compound  space group  functional  vibrational free energy (1000 K) [meV/atom]
MgLu2O4  #227  ML-DFT (r2SCAN)  -235